These calculated values have been blurred a little, so none is exact

compound  symmetry  case  functional  remark  result
monoclinic Ga2O3  -  1NN complex of one Cl atom in place of a host O atom with substitutional Al on the Ga site  approximate HSE06  -  binding energy for Al_Ga(0) + Cl_O(+1) → Al_Ga–Cl_O(+1) 0.16 eV
InGaZnO4  P2/m  Hf_In-Li_Zn pair, an ordered alloy  approximate HSE06  -  binding energy (positive if they attract) (Hf_In(+1) + Li_Zn(0) → Hf_In–Li_Zn(+1)) -0.02 eV
rutile SnO2  -  nearest-neighbour configuration of the Al_Sn substitutional defect and Al occupying one Sn site  approximate HSE06  -  binding energy for all-neutral constituents 0.44 eV
monoclinic ZrO2  P21/c  Cl replacing an O atom next to Ga at a Zr site  approximate HSE06  -  charge-neutral pair binding energy 5.34 eV
BN  F-43m  O on N's site next to O on N's site  approximate HSE06  -  binding energy with the Fermi level at the valence band's top -0.78 eV
4H-SiC  P63mc  first-neighbour pair formed by the F_i defect and Ga substituting for Si  approximate HSE06  -  energy lowering upon pairing, Ga_Si(-1) + F_i(+1) → Ga_Si–F_i(0) 0.55 eV
zircon, ZrSiO4  -  P on Si's site next to Y on Zr's site  approximate HSE06  -  stabilization energy of the pair in P_Si(+1) + Y_Zr(0) → P_Si–Y_Zr(+1) 0.5 eV
diamond  -  single As atom replacing C and Mg on the C sublattice on neighbouring sites  approximate HSE06  -  charge-conserving binding energy for As_C(+1) + Mg_C(0) → As_C–Mg_C(+1) 3 eV
monoclinic HfO2  -  Sn at a site normally held by Hf and an empty Hf lattice site side by side  approximate HSE06  the host may rearrange around Sn_Hf–v_Hf(-1); Sn_Hf–v_Hf can rearrange into a lower defect; the host may rearrange around v_Hf(-1)  charge-conserving binding energy for Sn_Hf(0) + v_Hf(-1) → Sn_Hf–v_Hf(-1) -0.1 eV
α-Al2O3  -  substitutional Zn on the Al sublattice next to a H_i interstitial  approximate HSE06  -  energy gain upon Zn_Al(-1) + H_i(-1) → Zn_Al–H_i(-2) -0.09 eV
anatase TiO2  -  complex of Nb replacing a Ti atom and a vacant Ti site  approximate HSE06  the host may rearrange around Nb_Ti–v_Ti(+1); the host may rearrange around v_Ti(0)  binding energy of the complex formed via Nb_Ti(+1) + v_Ti(0) → Nb_Ti–v_Ti(+1) 0.06 eV
beta-Si3N4  -  vacant Si site beside a Ti_Si substitution  approximate HSE06  the host may rearrange around Ti_Si–v_Si(-2); Ti_Si–v_Si can rearrange into a lower defect; v_Si can rearrange into a lower defect  binding energy (positive if they attract) (Ti_Si(0) + v_Si(-2) → Ti_Si–v_Si(-2)) 0.83 eV
tetragonal SrTiO3  -  complex of Mg at a Ti site and Nb substituting for Ti  approximate HSE06  sensitive to the host's soft mode; the perfect host can distort, which the reference lacks; the host may rearrange around Mg_Ti–Nb_Ti(+1); the host may rearrange around Mg_Ti(0)  defect-pair binding energy for Mg_Ti(0) + Nb_Ti(+1) → Mg_Ti–Nb_Ti(+1) 0.12 eV
MgO  Fm-3m  Ti_Mg-V_O pair  approximate HSE06  -  binding energy (attraction positive) for Ti_Mg(+1) + v_O(0) → Ti_Mg–v_O(+1) 0.3 eV
HfZrO4  Pc  C_O-Ta_Hf complex, an ordered alloy  approximate HSE06  -  complex binding energy for total charge -3 -0.01 eV
diamond-cubic Ge  Fd-3m  nearest-neighbor pair of a C atom occupying a Ge site and substitutional Bi on the Ge sublattice  approximate HSE06  -  binding energy (attraction positive) for Bi_Ge(+1) + C_Ge(0) + e⁻ → Bi_Ge–C_Ge(0) 0.12 eV